At the ML-r2SCAN+rVV10 level, the (10-11) surface plane of GeTa<sub>3</sub>O<sub>6</sub> [R-3] shows an ionization potential of 4.7 eV.

According to ML-DFT-r2SCAN, the (101) surface of Ti3B3N7 [C2/c] has an ionization potential of 5.4 eV.

According to ML-r2SCAN+rVV10, the (10-10) surface plane of gallium(III) arsenide (GaAs) [P6<sub>3</sub>mc] has an ionization potential of 5.1 eV.

According to ML-DFT-r2SCAN, the (0001) surface plane of Ba<sub>2</sub>AuP [R-3m] has an ionization potential of 3.9 eV.

At the ML-r2SCAN+rVV10 level, the (001) surface plane of TlInCl<sub>4</sub> [I4<sub>1</sub>/amd] shows an ionization potential of 7.5 eV.

According to ML-r2SCAN+rVV10, the (20-1) surface plane of KHF [C2/m] has an ionization potential of 6.3 eV.

At the ML-r2SCAN+rVV10 level, the (0001) surface plane of Na<sub>4</sub>SrSb<sub>2</sub> [R-3m] shows an ionization potential of 3.0 eV.

According to ML-DFT-r2SCAN, the (001) surface plane of Cs<sub>6</sub>LaZn<sub>3</sub>F<sub>15</sub> [Cmce] has an ionization potential of 6.4 eV.

According to ML-DFT-r2SCAN, the (101) surface plane of Pb<sub>3</sub>SnO<sub>5</sub> [P2<sub>1</sub>] has an ionization potential of 5.3 eV.

At the ML-r2SCAN+D4 level, the (0001) surface of Bi2Te3 [R-3m] shows an ionization potential of 5.6 eV.

According to ML-DFT-r2SCAN, the (110) surface plane of Ca<sub>3</sub>Mg<sub>2</sub>In<sub>6</sub>Bi<sub>4</sub>Te<sub>20</sub> [P2<sub>1</sub>2<sub>1</sub>2<sub>1</sub>] has an ionization potential of 5.4 eV.

According to ML-DFT-r2SCAN, the (112) surface plane of NaCaBiO<sub>4</sub> [Pnma] has an ionization potential of 5.8 eV.

At the ML-r2SCAN+rVV10 level, the (101) surface plane of Ra<sub>3</sub>PbO<sub>5</sub> [P4/ncc] shows an ionization potential of 4.0 eV.

According to ML-DFT-r2SCAN, the (10-1) surface of RbSc(SiO3)2 [C2/c] has an ionization potential of 6.5 eV.

At the ML-DFT-r2SCAN level, the (001) surface of Al5Sb3Te3 [Pmm2] shows an ionization potential of 5.3 eV.

According to ML-DFT-PBEsol, the (2-1-11) surface of BiSbO3 [P-31m] has an ionization potential of 5.1 eV.